# Estimates from a network trained on simulations for possibly hypothetical materials (not first-principles results)

At the ML-r2SCAN+rVV10 level, Ba3Y4S8 (space group C2/m) shows a rms Fermi velocity of 6.22 ×10⁵ m/s. According to ML-DFT-r2SCAN, CaMgZn3IrPt (space group Pmm2) has a rms Fermi velocity of 6.28 ×10⁵ m/s. According to ML-DFT-r2SCAN, Pd5AuH2 (space group P-3m1) has a rms Fermi velocity of 5.04 ×10⁵ m/s. According to ML-DFT-r2SCAN, NbCuSiSb (space group P4/nmm) has a rms Fermi velocity of 4.87 ×10⁵ m/s. At the ML-DFT-r2SCAN level, ordered ZrAl0.2In0.8 (space group P4/mmm) shows a rms Fermi velocity of 5.26 ×10⁵ m/s. According to ML-DFT-r2SCAN, Ga2FeRu3N (space group Cmm2) has a rms Fermi velocity of 2.69 ×10⁵ m/s. According to ML-DFT-r2SCAN, Sr2IrPd3 (space group Fmmm) has a rms Fermi velocity of 3.52 ×10⁵ m/s. According to ML-DFT-r2SCAN, Ca2LaNi (space group Cmcm) has a rms Fermi velocity of 2.82 ×10⁵ m/s.